Machine-learning estimates, not calculations

Compound; Functional; Remark; Work of interfacial separation [J/m2]
Pnma HfSi (210) grown on I-42m Cu2ZnGeS4 (001); ML-r2SCAN+rVV10; this method failed a lab check: work of separation; 1.47
Fm-3m ThN(100) on P4/nmm WO3(001); ML-r2SCAN+rVV10; this method failed a lab check: work of separation; 2.6
Im-3m Nb(110) on Fddd RuAl2(001); ML-r2SCAN+rVV10; this method failed a lab check: work of separation; 3.93
Amm2 BaTiO3 (100) grown on P42/m PdS (001); ML-r2SCAN+rVV10; -; 1.03